## tetragonal Cu₂CdBr₄ (space group I4̄2m)
ML-hybrid DFT (HSE06) results
electronic permittivity: 3.85

## orthorhombic Ac₂SnO₅ (space group Cmcm)
ML-hybrid DFT (HSE06) results
electronic permittivity: 3.55

## orthorhombic NaAuPaS₃ (space group Cmcm)
ML-hybrid DFT (HSE06) results
electronic permittivity: 6.04

## triclinic Cs₃RbCr₂F₁₆ (space group P1̄)
ML-hybrid DFT (HSE06) results
electronic permittivity: 2.43

## monoclinic magnesium dimolybdate (space group P2₁)
ML-DFT (r2SCAN) results
electronic permittivity by r2SCAN: 2.81

## monoclinic Gd₂NaFeO₄ (space group P2₁/m)
ML-r²SCAN+U and HSE06 results
electronic permittivity: 4.29

## monoclinic KTlO (space group C2/m)
ML-DFT (r2SCAN) results
electronic permittivity by r2SCAN: 4.75

## rhombohedral Rb₂GdYS₄ (space group R3̄m)
ML-hybrid DFT (HSE06) results
electronic permittivity: 4.37

## orthorhombic RaPr₂O₄ (space group Pnma)
ML-HSE06, on the structure from r²SCAN+U results
electronic permittivity: 4.02

## VPO4 (space group Cmcm)
ML-PBEsol+U results
electronic permittivity: 4.00

## cubic Ca₂AlNbO₆ (space group Fm3̄m)
ML-hybrid DFT (HSE06) results
electronic permittivity: 4.00

## triclinic InCd₃Zn₈Te₁₂ (space group P1)
ML-DFT (r2SCAN) results
electronic permittivity by r2SCAN: 8.3

## Ca8Ti15GeO40 (space group Cm)
ML-DFT (r2SCAN) results
electronic permittivity by r2SCAN: 4.42

## orthorhombic K₂CsAlAs₂ (space group Ibam)
ML-hybrid DFT (HSE06) results
electronic permittivity: 5.74

## tetragonal KBa₄AuS₄ (space group I4/mmm)
ML-DFT (r2SCAN) results
electronic permittivity by r2SCAN: 4.79

## monoclinic C₁₂H₇Cl₂NO₆ (space group Pc)
ML-DFT (r2SCAN) results
electronic permittivity by r2SCAN: 3.02

## orthorhombic Cs₂CeS₃ (space group Cmcm)
ML-DFT (r2SCAN) results
electronic permittivity: 4.63

## cubic sodium selenoantimonate (space group I4̄3m)
ML-hybrid DFT (HSE06) results
electronic permittivity: 5.24

## CdZnAl4Se4S4 (space group Pm)
ML-DFT (r2SCAN) results
electronic permittivity by r2SCAN: 5.07

## trigonal KMnCrF₆ (space group P3̄1c)
ML-r²SCAN+U and HSE06 results
electronic permittivity: 2.06

## tetragonal strontium molybdate (space group I4₁/a)
ML-hybrid DFT (HSE06) results
electronic permittivity: 3.37

## tetragonal K₃Pa(O₂)₄ (space group I4̄2m)
ML-hybrid DFT (HSE06) results
electronic permittivity: 2.70

## rhombohedral silver niobate (space group R3c)
ML-DFT (r2SCAN) results
electronic permittivity: 6.17

## trigonal ytterbium oxysulfide (space group P3̄m1)
ML-PBEsol+U results
electronic permittivity: 5.78